Predictions of a model fitted to DFT for materials that may not exist.

| compound | space group | system | functional | remark | result |
|---|---|---|---|---|---|
| DyCu2Ge2(103) surface | I4/mmm, tetragonal | - | an ML model of the study of adsorption in HSE06 (starting from r2SCAN's structures) | - | adsorption energy of OH by HSE06 -0.98 eV |
| Bi3AgSi4 | Pmmn, orthorhombic | - | ML-DFT-HSE06 | - | predicted band gap 0.00 eV |
| CsHgSn | P4/nmm | - | ML-DFT-r2SCAN | - | bulk modulus 14.4 GPa |
| BaCa2Al2As4 | R-3, rhombohedral | - | ML-r2SCAN+rVV10 | - | mean electron mass 0.50 m_e |
| amorphous HfSiO4 with a crystalline MoTaN2 overlayer | - | - | ML-DFT-r2SCAN | a learned potential made the glass | unrelaxed work of separation 0.91 J/m² |
| Bi4As2Te3(0001) surface | P-3m1, trigonal | - | ML-RPBE | - | adsorption energy of C by RPBE 4.80 eV |
| ZrRuSi on In2AsP(001) | - | - | ML-r2SCAN with HSE06 band edges | this method failed a lab check | electron barrier -0.05 eV |
| Cs3CaSn3PdS10 | R3m | - | ML-DFT-r2SCAN | - | static permittivity 11.4 |
| ScO(NO3) | I4/m, tetragonal | - | ML-r2SCAN+rVV10 | - | energy of formation -1.71 eV/atom |
| amorphous S0.42Sb0.38As0.2 | - | - | an ML model of a learned potential | - | density 4.38 g/cm³ |
| Y2Ge3S3Br3 | P-31m, trigonal | - | ML-DFT-r2SCAN | - | bulk modulus 16.6 GPa |
| Co2FeN3(051) surface | Imm2, orthorhombic | - | ML-DFT-r2SCAN | - | surface energy 1.44 J/m2 |
| Sr3TiVTe7 | I4mm, tetragonal | Ti–V antisite pair, charge: 0 | ML-r2SCAN+U | - | energy to exchange two nearby atoms 0.05 eV |
| amorphous HfO2 with a crystalline PtW overlayer | - | - | ML-DFT-r2SCAN | a learned potential made the glass | unrelaxed work of separation 2.89 J/m² |
| In0.875Ga0.125As/In0.6875Al0.3125P heterostructure, pseudomorphic on InAs0.6875P0.3125(001) | - | - | ML-HSE06 + SOC | this method failed a lab check | electron barrier from the first layer into the second 0.83 eV |
| BaCaTe4 | P4/nbm | N on Te's site | ML-r2SCAN+rVV10 with HSE06 band edges | further charges may be stable | transition level above valence band (0/-1) 0.02 eV |